At the ML-r2SCAN with HSE06's shift level, amorphous Se24Ga8Te68 (remark: a learned potential made the glass; this method failed a lab check) shows a predicted Tauc bandgap Eg of 0.62 eV.
According to ML-r2SCAN with HSE06's shift, amorphous Hf69Mo31 oxynitride with 46% N (remark: a learned potential made the glass; this method failed a lab check) has a predicted Tauc bandgap Eg of 2.99 eV.
At the ML-r2SCAN with HSE06's shift level, non-crystalline Se46Sb28Ge26 (remark: a learned potential made the glass; this method failed a lab check) shows a predicted Tauc bandgap Eg of 0.84 eV.
According to ML-r2SCAN with HSE06's shift, amorphous Ti42Hf39P19 oxide (remark: a learned potential made the glass; this method failed a lab check) has a predicted Tauc bandgap Eg of 4.28 eV.
At the ML-r2SCAN with HSE06's shift level, non-crystalline Se56Ga33Bi11 (remark: a learned potential made the glass; this method failed a lab check) shows a predicted Tauc bandgap Eg of 1.57 eV.
At the ML-r2SCAN with HSE06's shift level, non-crystalline Li2O-doped Al2O3 (16 mol% Li2O) (remark: a learned potential made the glass; this method failed a lab check) shows a predicted Tauc bandgap Eg of 5.56 eV.
According to ML-r2SCAN with HSE06's shift, non-crystalline Te52P43Ge5 (remark: a learned potential made the glass; this method failed a lab check) has a predicted Tauc bandgap Eg of 0.61 eV.
According to ML-r2SCAN with HSE06's shift, non-crystalline Sb46Se27Ag18Te9 (remark: a learned potential made the glass; this method failed a lab check) has a predicted Tauc bandgap Eg of 0.41 eV.